Rough figures, taken from calculations and perturbed at random.

For B_Al or B_Ga at the AlAs/GaAs(001) interface (0.78·10¹⁴ at./cm²), the approximate r2SCAN bulk-to-interface segregation energy ΔE_seg (GaAs bulk reference) is about 0.02 eV.
Question: For Al_Ge or Al_Si at the Si0.75Ge0.25/Si(001) interface (1.69·10¹⁴ at./cm²) (remark: the alloy is an ordered stand-in), what is the segregation energy from bulk Si in approximate HSE06? Answer: about -0.22 eV.
The segregation energy from bulk Ge for the GaAs/Ge(110) heterojunction with N replacing an interfacial Ge atom (1.46·10¹⁴ at./cm²), according to approximate r2SCAN, is -0.3 eV.
Density functional theory with approximate HSE06 puts the segregation energy from bulk Si for Tl in place of Si at the interface of GaP on Si(001) (1.69×10¹⁴ per cm²) at -0.70 eV.
Within approximate r2SCAN, the segregation energy from bulk Si for B in place of Ge or Si at the interface of Ge on Si(110) (0.8×10¹⁴ per cm²) comes to -0.30 eV.
For the bulk-to-interface segregation energy ΔE_seg (Si0.75Ge0.25 bulk reference) of H as an interstitial at the interface of Si on Si0.75Ge0.25(001) (0.83×10¹⁴ per cm²) (remark: the alloy is an ordered stand-in), approximate r2SCAN yields about -0.01 eV.
Using approximate r2SCAN, we find that the bulk-to-interface segregation energy ΔE_seg (GaAs bulk reference) for N_As at the In0.25Ga0.75As/GaAs(001) interface (1.56·10¹⁴ at./cm²) is about -0.1 eV.
For Mg_Ge or Mg_Si at the Si0.75Ge0.25/Si(001) interface (0.84·10¹⁴ at./cm²) (remark: the alloy is an ordered stand-in), the approximate r2SCAN bulk-to-interface segregation energy ΔE_seg (Si0.75Ge0.25 bulk reference) is 0.06 eV.
The value we adopt for the approximate r2SCAN segregation energy from bulk Ge of gallium occupying Ge or Si lattice sites at the interface of germanium on (001)-oriented silicon (0.84·10¹⁴ at./cm²) is about 0.1 eV.
Approximate HSE06 | P_N at the Al0.25Ga0.75N/GaN(0001) interface (2.85·10¹⁴ at./cm²) | bulk-to-interface segregation energy ΔE_seg (GaN bulk reference) | -0.1 eV
Method: approximate r2SCAN; property: segregation energy from bulk Ge; structure: Bi in place of Ge or Si at the interface of Ge on Si(110) (1.59×10¹⁴ per cm²); value: about 0.0 eV.
For the segregation energy from bulk Ge of H as an interstitial at the interface of GaAs on Ge(001) (1.55×10¹⁴ per cm²) (remark: another sort of site lies lower), approximate HSE06 yields about -0.1 eV.
Using approximate r2SCAN, we find that the bulk-to-interface segregation energy ΔE_seg (GaAs bulk reference) for C_As at the In0.25Ga0.75As/GaAs(001) interface (1.56·10¹⁴ at./cm²) is -0.10 eV.
System: P_Ge or P_Si at the Si0.5Ge0.5/Si(111) interface (0.65·10¹⁴ at./cm²) (remark: the alloy is an ordered stand-in); functional: approximate r2SCAN; bulk-to-interface segregation energy ΔE_seg (Si0.5Ge0.5 bulk reference): 0.0 eV.
With the approximate r2SCAN functional, the segregation energy from bulk Si for interstitial lithium at the interface of germanium grown on (001)-oriented silicon (1.69·10¹⁴ at./cm²) works out to about 0.0 eV.
Question: For the Si/Si0.75Ge0.25(001) heterostructure with Mg replacing an interfacial Ge or Si atom (1.66·10¹⁴ at./cm²) (remark: the alloy is an ordered stand-in), what is the bulk-to-interface segregation energy ΔE_seg (Si0.75Ge0.25 bulk reference) in approximate HSE06? Answer: 0.0 eV.
